# Predictions of a model fitted to DFT for real and hypothetical materials (not simulated directly)

Crystal, Symmetry, Functional, Result
RaRuO3, I4/mcm, ML-r2SCAN meta-GGA, ω_p 2.64 eV
rhombohedral Y₈NbP₃S₃, R-3m, ML-r2SCAN meta-GGA, ω_p 2.21 eV
Zr11N12, P-31m, ML-r2SCAN meta-GGA, ω_p 4.51 eV
monoclinic Pd₈BiTe₂, Cm, "ML-r2SCAN, from the Fermi surface", average plasma frequency ω_p 3.34 eV
monoclinic Pd₈Bi₂Te, C2/m, ML-r2SCAN meta-GGA, ω_p 3.90 eV
orthorhombic TiNiB₃Pt₂C₂, Cmc2₁, ML-r2SCAN meta-GGA, ω_p 3.45 eV
orthorhombic CaLa₂In₃, Pmmm, ML-r2SCAN+rVV10, ω_p 3.08 eV
cubic Sc₄Zn₈AgAu₅, Pm-3m, ML-r2SCAN meta-GGA, ω_p 4.40 eV
Ba8Bi5Sb, I-4, ML-r2SCAN+rVV10, ω_p 1.44 eV
V12CoGa3, Pmm2, ML-r2SCAN meta-GGA, ω_p 2.14 eV
orthorhombic Zr₆Al₅Sb₇C₁₀, Fmmm, "ML-r2SCAN+rVV10, from the Fermi surface", average plasma frequency ω_p 3.41 eV
trigonal Ca₃Ba₂Ag₄, P-3m1, ML-r2SCAN meta-GGA, ω_p 3.21 eV
orthorhombic Y₃Au₂Pt₃In, Amm2, ML-r2SCAN meta-GGA, ω_p 3.98 eV
orthorhombic Ta₂Nb₃Al₅Pt₅, Pmn2₁, ML-r2SCAN meta-GGA, ω_p 2.09 eV
orthorhombic VNi₂Ga₄, Immm, ML-r2SCAN meta-GGA, ω_p 3.05 eV
tetragonal Pd₅Pt₄Au, P4/mmm, ML-r2SCAN meta-GGA, ω_p 6.02 eV
rhombohedral ScMg₂Zn₉, R-3m, ML-r2SCAN meta-GGA, ω_p 4.69 eV
rhombohedral LaCa₂Mg₂In₂, R-3m, ML-r2SCAN meta-GGA, ω_p 2.40 eV
tetragonal Co₂TaAl, P4/mmm, ML-r2SCAN meta-GGA, ω_p 4.09 eV
monoclinic Co₅NiPtS₁₁, Pc, "ML-r2SCAN+rVV10, from the Fermi surface", average plasma frequency ω_p 1.58 eV
orthorhombic ZrCu₂, Imma, ML-r2SCAN meta-GGA, ω_p 4.13 eV
cubic CuSc₂Ti₆N₇, P4₃32, ML-r2SCAN meta-GGA, ω_p 2.75 eV
tetragonal Ca₂Sr₄Mn₃Bi, P-4m2, ML-r2SCAN meta-GGA, ω_p 1.63 eV
tetragonal Sm₂PdZr₄Sb₃, P-4m2, ML-r2SCAN meta-GGA, ω_p 2.55 eV
rhombohedral YHf₂C₂, R-3m, ML-r2SCAN meta-GGA, ω_p 3.31 eV
KIn2Sb2, P63/mmc, ML-r2SCAN+rVV10, ω_p 2.23 eV
orthorhombic Y₂AgTe, Cmcm, ML-r2SCAN+rVV10, ω_p 2.88 eV
rhombohedral Ba₅In₃Sn₄Ir₃Au, R3m, ML-r2SCAN meta-GGA, ω_p 2.55 eV
triclinic Mg₁₆TaNb₃Fe₄, P1, ML-r2SCAN meta-GGA, ω_p 2.14 eV
CaGa4Al8, I4/mmm, "ML-r2SCAN, from the Fermi surface", average plasma frequency ω_p 7.16 eV
triclinic TiNi₁₅Si₂₄, P-1, ML-r2SCAN meta-GGA, ω_p 3.55 eV
tetragonal TiVGa₂, P4/mmm, ML-r2SCAN meta-GGA, ω_p 3.90 eV